Surrogate-model predictions

trigonal SnS2 (0001) covered by α-Ti3SiC2 (0001) by ML-estimated r²SCAN+rVV10 (remark: this method failed a lab check: work of separation) → work of separation 3.95 J/m2
hexagonal Ti5Si3 (0001) covered by D03 LaMg3 (100) by ML-estimated r²SCAN+rVV10 → work of separation 2.29 J/m2
L12 CuAu3 (111) covered by hexagonal Pd2Ge (11-21) by ML-estimated r²SCAN+rVV10 → work of separation 2.41 J/m2
cubic TmAu (100) covered by monoclinic Ni3Sn4 (20-1) by ML-estimated r²SCAN+rVV10 → work of separation 2.83 J/m2
cubic CaO (100) covered by rutile IrO2 (110) by ML-estimated r²SCAN+rVV10 (remark: this method failed a lab check: work of separation) → work of separation 0.99 J/m2
rhombohedral RbTbSe2 (10-14) covered by hexagonal YCu5 (11-21) by ML-estimated r²SCAN+rVV10 (remark: this method failed a lab check: work of separation) → work of separation 1.06 J/m2
tetragonal K2PtCl4 (001) covered by tetragonal BaS3 (100) by ML-estimated r²SCAN+rVV10 → work of separation 0.38 J/m2
orthorhombic Nb3B4 (001) covered by cubic BaMoO3 (110) by ML-estimated r²SCAN+rVV10 → work of separation 2.76 J/m2
monoclinic BaBiO3 (10-1) covered by orthorhombic YF3 (010) by ML-estimated r²SCAN+rVV10 → work of separation 0.96 J/m2
Fm-3m BaS(100) on P4/nmm LaOF(001) by ML-estimated r²SCAN+rVV10 → work of separation 0.69 J/m2
hexagonal Na3P (0001) covered by cubic Ir (110) by ML-estimated r²SCAN+rVV10 (remark: this method failed a lab check: work of separation) → work of separation 1.86 J/m2
Pm-3m TmIn3(100) on Pnnm RuAs2(101) by ML-estimated r²SCAN+rVV10 (remark: this method failed a lab check: work of separation) → work of separation 2.47 J/m2
SiO2 (110) [I-42d] covered by tetragonal FePt (001) by ML-estimated r²SCAN+rVV10 (remark: this method failed a lab check: work of separation) → work of separation 2.07 J/m2
P63/mmc AgCoO2(0001) on P42/mnm MnF2(101) by ML-estimated r²SCAN+rVV10 → work of separation 0.77 J/m2
δ-NbN (100) covered by cubic LaZn (100) by ML-estimated r²SCAN+rVV10 → work of separation 2.04 J/m2
tetragonal ZrO2 (001) covered by cubic Nb3Sn (100) by ML-estimated r²SCAN+rVV10 (remark: this method failed a lab check: work of separation) → work of separation 2.11 J/m2
orthorhombic CaTi2O4 (010) covered by rhombohedral Bi (01-12) by ML-estimated r²SCAN+rVV10 → work of separation 1.35 J/m2
cubic SrPd2 (111) covered by trigonal PtSe2 (0001) by ML-estimated r²SCAN+rVV10 → work of separation 1.4 J/m2
tetragonal PbClF (001) covered by rhombohedral NiCl2 (0001) by ML-estimated r²SCAN+rVV10 → work of separation 0.22 J/m2
tetragonal HgCdTe2 (112) [zincblende (110)] covered by marcasite-type CuSe2 (101) by ML-estimated r²SCAN+rVV10 (remark: this method failed a lab check: work of separation) → work of separation 0.3 J/m2
rhombohedral NaTmS2 (0001) covered by orthorhombic ScGe2 (010) by ML-estimated r²SCAN+rVV10 (remark: this method failed a lab check: work of separation) → work of separation 0.86 J/m2
Fd-3m Pd13Te3(111) on R-3m MoB2(10-14) by ML-estimated r²SCAN+rVV10 → work of separation 3.1 J/m2
trigonal Ti3O (10-10) covered by tetragonal CoPt (001) by ML-estimated r²SCAN+rVV10 → work of separation 4.63 J/m2
Pm-3m NdCd(111) on I4/mcm Hf2Ge(112) by ML-estimated r²SCAN+rVV10 → work of separation 2.93 J/m2
rhombohedral PdCoO2 (0001) covered by CsCl-type HoHg (100) by ML-estimated r²SCAN+rVV10 → work of separation 5.52 J/m2
cubic GaAs (100) covered by cubic LaPt2 (100) by ML-estimated r²SCAN+rVV10 (remark: this method failed a lab check: work of separation) → work of separation 2.66 J/m2
Fm-3m NiSi2(111) on Pnma CaSc2O4(001) by ML-estimated r²SCAN+rVV10 (remark: this method failed a lab check: work of separation) → work of separation 1.44 J/m2
cubic Rb2PtCl6 (111) covered by hexagonal Tb (0001) by ML-estimated r²SCAN+rVV10 (remark: this method failed a lab check: work of separation) → work of separation 2.05 J/m2
δ-NbN (100) covered by tetragonal FePt (001) by ML-estimated r²SCAN+rVV10 → work of separation 2.93 J/m2
Ca (001)/orthorhombic perovskite-type LaGaO3 (100) by ML-estimated r²SCAN+rVV10 (remark: this method failed a lab check: a work of adhesion's change between two substrates) → work of separation 2.18 J/m2
TiO2 (101) [I41/amd] covered by cubic Cs2PbCl6 (110) by ML-estimated r²SCAN+rVV10 → work of separation 0.34 J/m2
P6/mmm LaCu2(10-10) on R-3m NaRhO2(10-14) by ML-estimated r²SCAN+rVV10 (remark: this method failed a lab check: work of separation) → work of separation 2.6 J/m2